At the ML-DFT-r2SCAN level, non-crystalline silicon strontium oxide (Si0.97Sr0.03O1.97) (remark: a learned potential made the glass) shows a formation energy of -2.93 eV/atom. At the ML-r²SCAN+D3 level, amorphous Si13Se64Te23 (remark: a learned potential made the glass) shows a formation energy of -0.09 eV/atom. According to ML-DFT-r2SCAN, non-crystalline SiTaON (26.6 at.% Si, 8.4 at.% Ta, 46.8 at.% O and 18.2 at.% N) (remark: a learned potential made the glass) has a formation energy of -2.29 eV/atom. At the ML-r²SCAN+D3 level, amorphous As43Sb6S33Te18 (remark: a learned potential made the glass) shows a formation energy of 0.00 eV/atom. At the ML-r²SCAN+D3 level, non-crystalline Te-Sb-As (22 at.% Sb and 12 at.% As, balance Te) (remark: a learned potential made the glass) shows a formation energy of 0.05 eV/atom. At the ML-r²SCAN+D3 level, non-crystalline Ge-Te-Se (44 at.% Te and 11 at.% Se, balance Ge) (remark: a learned potential made the glass) shows a formation energy of 0.02 eV/atom. According to ML-r²SCAN+D3, amorphous Sb33Ge6Se61 (remark: a learned potential made the glass) has a formation energy of -0.19 eV/atom. At the ML-DFT-r2SCAN level, non-crystalline silicon magnesium scandium oxide (Si0.65Mg0.18Sc0.17O1.735) (remark: a learned potential made the glass) shows a formation energy of -3.03 eV/atom.